Output of a DFT surrogate for materials that may not exist

Within ML-DFT (r2SCAN), Sn2BrF3 (P2_13) (remark: without LO-TO splitting) is found to have a top zone-centre optical mode of 417 1/cm.
Within ML-DFT (r2SCAN), Ag2BiScS4 (P2/m) (remark: without LO-TO splitting) is found to have a top zone-centre optical mode of 288 1/cm.
Within ML-r2SCANh, In3Y2N5 (P2/m) (remark: without LO-TO splitting) is found to have a top zone-centre optical mode of 648 1/cm.
ordered Sr0.25Ca0.75HfO3 (Pm) was studied in ML-DFT (r2SCAN) (remark: without LO-TO splitting), where its top zone-centre optical mode equals 794 1/cm.